The numbers that follow are not calculations or measurements: all are machine-learned estimates of what the specified method would give. Some random noise has been added.

Going by ML-HSE06, the complex binding energy (sum of the two neutral formation energies minus that of the neutral pair) for a single Ba atom replacing Si next to an interstitial O atom in Si (Fd-3m) should be 1.6 eV.
Next is the nearest-neighbour configuration of an extra vanadium atom between lattice sites and a single Pt interstitial in α-quartz SiO2 (remark: all defects neutral), where ML-HSE06 puts the defect-defect binding energy at about 1.84 eV.
When the B interstitial in the first coordination shell of an interstitial Zn atom in HfSiO4 is treated with ML-HSE06, the binding energy (neutral pair relative to its separate neutral parts, positive if bound) is about 0.23 eV.
The ML-r2SCAN+rVV10 number for the relaxed work of separation (impurity left on the energetically preferred surface) of an overlayer of In(101) on Mo-ended Mo2B(001) (CuAl2 structure) with 7.6 B atoms per square nanometre at the buried interface (remark: this method has passed no lab check, and failed one on pairs that react) is 2.0 J/m².
The value we adopt for the ML-r2SCAN solute segregation energy (energy with the dopant at its preferred interface site less that with it in the semiconductor) of N occupying one Si site sitting between the HfRh film and the Si(111) surface (remark: an idealized interface) is about -2.14 eV.
As for a defect pair in C with Ti occupying one C site next to Mn at an interstitial site, the neutral-pair binding energy with ML-HSE06 comes out at about 4.2 eV.
As for a defect pair in SiGe, ordered as zinc blende (the real alloy is random) with substitutional Pt on the Si site next to the Co interstitial, the neutral-state binding energy with ML-HSE06 comes out at 1.6 eV.
Within the ML-r2SCAN approximation, the work of separation (relaxed, with the impurity staying on whichever surface gives the lower energy) for Pt(111) on Al2O3(0001) (corundum structure) with B at a coverage of 0.62 ML between them (remark: not checked against measurements) takes the value about 1.36 J/m².
